Approximate values: calculated results with some random noise added.

The approximate HSE06 segregation energy (from the interior of InP) for N replacing As or P at the interface of In0.5Al0.5As grown on InP(001) (2D concentration of 1.43×10¹⁴ atoms per cm²) is -0.4 eV.
The short answer is that the approximate HSE06 segregation energy (from the interior of Si) for the Si/Si0.75Ge0.25(001) heterostructure with C replacing an interfacial Ge or Si atom (2D concentration of 1.66×10¹⁴ atoms per cm²) (remark: the alloy is an ordered stand-in) is -0.08 eV.
What does approximate r2SCAN give for the segregation energy (from the interior of InP) of interstitial Cu at the In0.5Al0.5As/InP(001) interface (2D concentration of 0.72×10¹⁴ atoms per cm²)? about 0.01 eV.
The approximate r2SCAN result for the segregation energy (from the interior of Si) of the Si0.5Ge0.5/Si(001) heterojunction with H incorporated interstitially at the interface (2D concentration of 0.84×10¹⁴ atoms per cm²) (remark: the alloy is an ordered stand-in) is 0.0 eV.
Turning to Cu as an interstitial at the interface of In0.25Ga0.75As on GaAs(001) (1.56×10¹⁴ per cm²), the approximate HSE06 segregation energy (from the interior of GaAs) amounts to -0.1 eV.
Going by approximate r2SCAN, the segregation energy (from the interior of Al0.5Ga0.5As) for Cl as an interstitial at the interface of Al0.5Ga0.5As on GaAs(001) (1.56×10¹⁴ per cm²) should be 0.0 eV.
Estimated segregation energy (from the interior of GaN) for C replacing N at the interface between In0.25Ga0.75N and the GaN(0001) substrate (2D concentration of 2.85×10¹⁴ atoms per cm²) (approximate r2SCAN): -0.21 eV.
Approximate r2SCAN segregation energy (from the interior of Si) for interstitial copper at the interface of germanium grown on (110)-oriented silicon (2D concentration of 1.59×10¹⁴ atoms per cm²) (remark: another sort of site lies lower): about 0.00 eV.
The entry for As in place of Ge or Si at the interface of Si0.5Ge0.5 on Si(111) (1.95×10¹⁴ per cm²) (remark: the alloy is an ordered stand-in) records the approximate r2SCAN segregation energy (from the interior of Si0.5Ge0.5) as about -0.17 eV.
We consider Sn in place of Al or Ga at the interface of AlN on GaN(0001) (2.85×10¹⁴ per cm²), for which the approximate HSE06 segregation energy (from the interior of AlN) is -0.3 eV.
Turning to Cl as an interstitial at the interface of In0.5Ga0.5As on InP(001) (1.43×10¹⁴ per cm²) (remark: a nearly equal site gives another shift), the approximate r2SCAN segregation energy (from the interior of In0.5Ga0.5As) amounts to about 0.14 eV.
Our approximate HSE06 estimate of the segregation energy (from the interior of AlAs) for interstitial Cu at the AlAs/GaAs(001) interface (2D concentration of 1.56×10¹⁴ atoms per cm²) is 0.0 eV.
Evaluating the segregation energy (from the interior of AlN) for Se replacing N at the interface between AlN and the GaN(0001) substrate (2D concentration of 2.85×10¹⁴ atoms per cm²) with approximate r2SCAN gives about -0.91 eV.
In this work, the segregation energy (from the interior of Ge) for Si substituting for Ge at the interface between GaAs and the Ge(110) substrate (2D concentration of 1.46×10¹⁴ atoms per cm²) at the approximate HSE06 level is about -0.02 eV.
We report the approximate HSE06 segregation energy (from the interior of Si0.75Ge0.25) for the Si/Si0.75Ge0.25(001) heterostructure with Be replacing an interfacial Ge or Si atom (2D concentration of 1.66×10¹⁴ atoms per cm²) (remark: the alloy is an ordered stand-in) as about -0.01 eV.
